ML estimates for possibly hypothetical materials

Task: estimate the ML-r2SCAN result for P2 Pt1 Sr1 (Cmcm, no. 63).
Answer: reflectance (633 nm) 45 %

Task: estimate the ML-r2SCAN+rVV10 result for Au2 Ba3 Sb4 (C2/m, no. 12).
Answer: reflectance (633 nm) 45 %

Task: estimate the ML-r2SCAN result for Fe1 Ir2 Re1 (P4/mmm, no. 123).
Answer: reflectance (633 nm) 65 %

Q: What does ML-r2SCAN give for Ti2CoZn (Fm-3m)?
A: The reflectance (633 nm) is 49 %.

Q: What does ML-r2SCAN give for As1 P2 Pd8 (C2/m, no. 12)?
A: The reflectance (633 nm) is 55 %.

Task: estimate the ML-r2SCAN result for Ag1 Pd2 Sb1 (C2/m, no. 12).
Answer: reflectance (633 nm) 55 %

Q: What does ML-r2SCAN+rVV10 give for CoTi4 (Pmna)?
A: The reflectance (633 nm) is 56 %.

Task: estimate the ML-r2SCAN result for Ba3Ni2Sb3Pt (P63mc).
Answer: reflectance (633 nm) 42 %

Q: What does ML-r2SCAN give for Rh6 Sc2 Y16 Zn3 (Pm, no. 6)?
A: The reflectance (633 nm) is 52 %.

Q: What does ML-r2SCAN give for PdPt6Ag (Amm2)?
A: The reflectance (633 nm) is 74 %.

Q: What does ML-r2SCAN give for In1 Pr2 Zn5 (Cmcm, no. 63)?
A: The reflectance (633 nm) is 53 %.

Q: What does ML-r2SCAN give for B1 C4 Zr5 (R3̄m, no. 166)?
A: The reflectance (633 nm) is 45 %.

Q: What does ML-r2SCAN give for Ba4 Mn1 Pd3 (I4/mmm, no. 139)?
A: The reflectance (633 nm) is 43 %.

Q: What does ML-r2SCAN give for Au10SeS (Immm)?
A: The reflectance (633 nm) is 57 %.

Task: estimate the ML-r2SCAN result for Ge2 Pd5 Tb2 (P4/mmm, no. 123).
Answer: reflectance (633 nm) 61 %

Q: What does ML-r2SCAN+rVV10 give for Fe2IrTe6 (C2/m)?
A: The reflectance (633 nm) is 49 %.